Machine-learning estimates, not calculations

| formula | theory | remark | result |
|---|---|---|---|
| fcc Pt (111) deposited on tetragonal BiOBr (001) | ML-estimated r²SCAN+rVV10 | this method failed a lab check: work of separation | work of separation (WoS) 0.5 J/m² |
| cubic Nb<sub>3</sub>Ge (110) deposited on cubic Fe (110) | ML-estimated r²SCAN+rVV10 | - | work of separation (WoS) 4.4 J/m² |
| post-perovskite CaPtO<sub>3</sub> (010) deposited on orthorhombic AlGaN<sub>2</sub> (010) [wurtzite (10-10)] | ML-estimated r²SCAN+rVV10 | - | work of separation (WoS) 1.2 J/m² |
| cubic VH<sub>2</sub> (110) deposited on tetragonal Ta<sub>2</sub>B (001) | ML-estimated r²SCAN+rVV10 | - | work of separation (WoS) 3.8 J/m² |
| cubic HoTl (111) deposited on B2 ErMg (110) | ML-estimated r²SCAN+rVV10 | - | work of separation (WoS) 2 J/m² |
| rhombohedral GeTe (11-20) deposited on tetragonal AgAlS<sub>2</sub> (101) | ML-estimated r²SCAN+rVV10 | - | work of separation (WoS) 0.7 J/m² |
| Ru (0001) on a rock salt-type NaCl (110) substrate | ML-estimated r²SCAN+rVV10 | this method failed a lab check: a work of adhesion's change between two substrates | interfacial cleavage energy 0.7 J/m² |
| α-W (110) deposited on tetragonal ZnF<sub>2</sub> (100) | ML-estimated r²SCAN+rVV10 | this method failed a lab check: work of separation | work of separation (WoS) 2 J/m² |
| Fm-3m DyH2(111) on Fm-3m Co(110) | ML-estimated r²SCAN+rVV10 | - | work of separation (WoS) 2.5 J/m² |
| F-43m ScPdSb(110) on I4/mmm Na3PaF8(110) | ML-estimated r²SCAN+rVV10 | - | work of separation (WoS) 1 J/m² |
| trigonal BaMg<sub>2</sub>P<sub>2</sub> (0001) deposited on orthorhombic SrCaSi (100) | ML-estimated r²SCAN+rVV10 | - | work of separation (WoS) 1.1 J/m² |
| orthorhombic BaTiO<sub>3</sub> (010) deposited on orthorhombic Ag<sub>2</sub>SO<sub>4</sub> (011) | ML-estimated r²SCAN+rVV10 | - | work of separation (WoS) 1.3 J/m² |
| orthorhombic BaBr<sub>2</sub> (001) deposited on rhombohedral GaF<sub>3</sub> (0001) | ML-estimated r²SCAN+rVV10 | - | work of separation (WoS) 0.9 J/m² |
| I-42m Cu2HgSiTe4(110) on P21/c As2Se3(010) | ML-estimated r²SCAN+rVV10 | - | work of separation (WoS) 0.3 J/m² |
| I4/mmm Sr2TiO4(110) on Ia-3 Mg3P2(110) | ML-estimated r²SCAN+rVV10 | - | work of separation (WoS) 1.3 J/m² |
| pyrite-type PdAs<sub>2</sub> (100) deposited on hexagonal MgB<sub>2</sub> (10-11) | ML-estimated r²SCAN+rVV10 | - | work of separation (WoS) 1.7 J/m² |